Approximate values from a learned model for known or invented materials (not first-principles results).

Formula  Functional  Remark  Predicted optical band gap (Tauc) [eV]
a-B₂O₃-WO₃ (molar ratio 86.9:13.1)  ML-r2SCAN with HSE06's shift  a learned potential made the glass; this method failed a lab check  5.39
a-Ta₂O₅-In₂O₃-HfO₂ (molar ratio 50.9:27.7:21.4)  ML-r2SCAN with HSE06's shift  a learned potential made the glass; this method failed a lab check  4.55
a-Te₄₇Se₃₄Ge₁₁Zn₈  ML-r2SCAN with HSE06's shift  a learned potential made the glass; this method failed a lab check  0.84
amorphous B31Te69  ML-r2SCAN with HSE06's shift  a learned potential made the glass; this method failed a lab check  1.01
a-La₂O₃-TiO₂-Y₂O₃-ZrO₂ (molar ratio 60.8:25:5.8:8.3)  ML-r2SCAN with HSE06's shift  a learned potential made the glass; this method failed a lab check  4.71
a-Hf₀.₈₅Y₀.₁₅O₁.₅₅N₀.₂₅  ML-r2SCAN with HSE06's shift  a learned potential made the glass; this method failed a lab check  4.14
a-S₃₅Sb₃₀Te₂₀Si₁₅  ML-r2SCAN with HSE06's shift  a learned potential made the glass; this method failed a lab check  1.02
a-S₅₄Mg₂₀In₁₆Te₁₀  ML-r2SCAN with HSE06's shift  a learned potential made the glass; this method failed a lab check  1.86
a-Al₀.₈₆Sr₀.₀₉P₀.₀₅O₀.₅₇N₀.₆₂  ML-r2SCAN with HSE06's shift  a learned potential made the glass; this method failed a lab check  4.19
a-Si₀.₇₄Al₀.₂B₀.₀₆O₀.₈₄N₀.₆₉  ML-r2SCAN with HSE06's shift  a learned potential made the glass; this method failed a lab check  5.26
a-Al₀.₉₃Y₀.₀₇O₀.₇₃N₀.₅₁  ML-r2SCAN with HSE06's shift  a learned potential made the glass; this method failed a lab check  4.37
a-Al₀.₆₆Zr₀.₃₄O₁.₁₅N₀.₃₄  ML-r2SCAN with HSE06's shift  a learned potential made the glass; this method failed a lab check  4.09
amorphous Cu76Hf24 oxide  ML-r2SCAN with HSE06's shift  a learned potential made the glass; this method failed a lab check  3.57
amorphous Hf53N47 oxynitride with 34% N  ML-r2SCAN with HSE06's shift  a learned potential made the glass; this method failed a lab check  3.46
a-Si₀.₄₅Al₀.₃₆Zr₀.₁₉O₁.₂₄N₀.₃₉  ML-r2SCAN with HSE06's shift  a learned potential made the glass; this method failed a lab check  4.28
amorphous Sb54Se46  ML-r2SCAN with HSE06's shift  a learned potential made the glass; this method failed a lab check  0.72
a-Al₀.₆₈Zr₀.₃₂O₀.₈₈N₀.₅₂  ML-r2SCAN with HSE06's shift  a learned potential made the glass; this method failed a lab check  3.84
a-ZrO₂-Al₂O₃-MgO (molar ratio 64.1:28.2:7.7)  ML-r2SCAN with HSE06's shift  a learned potential made the glass; this method failed a lab check  5.37
a-Se₅₀Ge₂₆In₂₄  ML-r2SCAN with HSE06's shift  a learned potential made the glass; this method failed a lab check  0.70
amorphous Sb37Ge13S50  ML-r2SCAN with HSE06's shift  a learned potential made the glass; this method failed a lab check  1.05
a-Ta₂O₅-SiO₂-Y₂O₃ (molar ratio 55.9:30.5:13.6)  ML-r2SCAN with HSE06's shift  a learned potential made the glass; this method failed a lab check  4.86
a-ZrO₂-SrO-WO₃ (molar ratio 57:23:20)  ML-r2SCAN with HSE06's shift  a learned potential made the glass; this method failed a lab check  4.46
amorphous HfO₂/SiO₂-doped GeO₂ (11 mol% HfO₂ and 11 mol% SiO₂)  ML-r2SCAN with HSE06's shift  a learned potential made the glass; this method failed a lab check  5.04
amorphous Hf67La33 oxynitride with 47% N  ML-r2SCAN with HSE06's shift  a learned potential made the glass; this method failed a lab check  3.22
amorphous Hf77Si23 oxynitride with 36% N  ML-r2SCAN with HSE06's shift  a learned potential made the glass; this method failed a lab check  3.78
a-TiO₂-Ta₂O₅-MgO (molar ratio 61.1:27.4:11.5)  ML-r2SCAN with HSE06's shift  a learned potential made the glass; this method failed a lab check  4.24
a-PbO-HfO₂-Nb₂O₅-Bi₂O₃ (molar ratio 53.6:27.4:11.3:7.7)  ML-r2SCAN with HSE06's shift  a learned potential made the glass; this method failed a lab check  3.32
amorphous Nb86Mg11La3 oxide  ML-r2SCAN with HSE06's shift  a learned potential made the glass; this method failed a lab check  4.21
a-Si₅₁In₄₉  ML-r2SCAN with HSE06's shift  a learned potential made the glass; this method failed a lab check  0.83
amorphous Ge60Te21S19  ML-r2SCAN with HSE06's shift  a learned potential made the glass; this method failed a lab check  0.39
a-La₂O₃-Bi₂O₃-HfO₂ (molar ratio 50:35.2:14.8)  ML-r2SCAN with HSE06's shift  a learned potential made the glass; this method failed a lab check  3.42
a-HfO₂-Y₂O₃-TiO₂ (molar ratio 74:10.5:15.5)  ML-r2SCAN with HSE06's shift  a learned potential made the glass; this method failed a lab check  4.41